ML estimates for materials that may not exist.

At the ML-DFT (r2SCAN) level, Ta3NbRh4O16 in P-62c shows an ε$_{∞}$ (r2SCAN) of 8.
According to ML-DFT (r2SCAN), Ge2Sb2TeSe6 in P21/c has an ion-clamped dielectric constant of 10.
According to ML-DFT (r2SCAN), B$_{10}$O$_{9}$P$_{4}$ in Cmc2$_{1}$ has an ε$_{∞}$ (r2SCAN) of 3.6.
According to ML-DFT (r2SCAN), BaSrAl$_{4}$O$_{8}$ in Cc has an ion-clamped dielectric constant of 2.8.
According to ML-hybrid DFT (HSE06), Ca$_{4}$Hf$_{3}$Ti$_{2}$Ge$_{4}$O$_{22}$ in P-3m1 has an ion-clamped dielectric constant of 3.6.
According to ML-DFT (r2SCAN), C$_{26}$H$_{32}$N$_{4}$O$_{8}$Zn in P-1 has an ion-clamped dielectric constant of 2.8.
At the ML-hybrid DFT (HSE06) level, Rh$_{12}$TiO$_{20}$ in R3 shows an ion-clamped dielectric constant of 9.
At the ML-r²SCAN+rVV10 and HSE06 level, Rb$_{4}$Mn$_{2}$P$_{3}$CS$_{12}$ in P3 shows an ion-clamped dielectric constant of 4.0.